Estimates for ideal, clean interfaces

Crystal & Method & Remark & Work of separation [J/m²] \\
\hline
CoSi₂(111) (Fm-3m) on top of Hf₂Te(001) (C2/m) & surrogate r2SCAN+rVV10 & - & 1.57 \\
Ba₃P₂O₈(0001) (R-3m) on top of MgB₉N(0001) (R-3m) & surrogate r2SCAN+rVV10 & - & 0.78 \\
CoSi(110) (P2₁3) on top of RbHoO₂(0001) (R-3m) & surrogate r2SCAN+rVV10 & this method failed a lab check: work of separation & 0.5 \\
Os(10-10) (P6₃/mmc) on top of InGaAs₂(001) (P-4m2) [zincblende (100)] & surrogate r2SCAN+rVV10 & this method failed a lab check: work of separation & 2.83 \\
Ni(100) (Fm-3m) on top of ScN(100) (Fm-3m) & surrogate r2SCAN+rVV10 & this method failed a lab check: work of separation & 1.9 \\
Co₂Al₉(001) (P2₁/c) on top of TiAl₃(001) (I4/mmm) & surrogate r2SCAN+rVV10 & - & 4.08 \\
Nb(110) (Im-3m) on top of ZrB₂(0001) (P6/mmm) & surrogate r2SCAN+rVV10 & - & 5.92 \\
Bi₂Se₃(0001) (R-3m) on top of BaCu₂S₂(101) (Pnma) & surrogate r2SCAN+rVV10 & - & 0.46 \\
NaCl(100) (Fm-3m) on top of ZrO₂(100) (P4₂/nmc) & surrogate r2SCAN+rVV10 & - & 0.5 \\
MnIr(112) (P4/mmm) on top of B₆P(10-11) (R-3m) & surrogate r2SCAN+rVV10 & this method failed a lab check: work of separation & 3.71 \\
I-42d CdSnP2(110) on P-4m2 InGaP2(100) [zincblende (110)] & surrogate r2SCAN+rVV10 & - & 1.75 \\
ZrTe(11-20) (P-6m2) on top of CdTe(100) (F-43m) & surrogate r2SCAN+rVV10 & this method failed a lab check: work of separation & 1.07 \\
Dy₂O₂Te(101) (I4/mmm) on top of Sm₂O₂Te(101) (I4/mmm) & surrogate r2SCAN+rVV10 & - & 1.75 \\
TaN(10-10) (P-6m2) on top of Cs₂O(10-14) (R-3m) & surrogate r2SCAN+rVV10 & this method failed a lab check: work of separation & 0.75 \\
Fm-3m GdSb(100) on Fd-3m Pd13Te3(100) & surrogate r2SCAN+rVV10 & - & 2.53 \\
Cd(0001) on C40-type TaSi₂(0001) & surrogate r2SCAN+rVV10 & this method has passed no lab check, and failed one on pairs that react & 1.88 \\